Estimates, from a fitted model

For each compound: ML-estimated volume per atom [Å³]; ML-estimated bulk modulus [GPa]; ML-estimated Debye temperature θ_D [kelvin]; ML-estimated melting point [K]
AuH$_2$C$_3$IN$_2$F$_2$ is 16.17 9.2 145 446
LiRh(SO$_4$)$_2$ is 11.55 50 428 973
SrDy$_2$NiO$_5$ (strontium dysprosium nickel oxide) is 13.05 142 381 2294
C$_8$H$_{32}$Dy$_6$MoO$_2$ is 8.68 45.5 367 775
In-Au compound InAu$_2$ is 18.60 103 157 857
GdZn$_2$Fe$_5$O$_{11}$ (gadolinium zinc iron oxide) is 11.07 173 510 1649
AuC3SeI3BrO2 is 27.6 9.9 118 522
CoRu$_5$C$_{17}$O$_{16}$ (P$\bar{1}$, #2) is 16.64 20.6 272 830
NbSiNO2F2 is 13.54 50 426 1156
Rb3InB2O6 is 15.57 54 293 1341
W$_{0.96}$V$_{0.04}$O$_3$ (tungsten vanadium oxide) is 13.90 108 382 1594
Ta$_6$Tl$_2$LaCl$_{18}$ (tantalum thallium lanthanum chloride) (R$\bar{3}$, #148) is 24.5 29.4 167 950
FeCu$_2$Mo$_3$O$_{12}$ (iron copper molybdenum oxide) is 12.99 90 359 1224
VSe4H2Ag is 20.4 20.6 165 689
BaSnIrF$_8$ (barium tin iridium fluoride) is 14.87 36.8 241 937
Cs$_2$In$_3$H$_{16}$C$_4$I$_8$N$_4$ is 21.2 10.4 139 567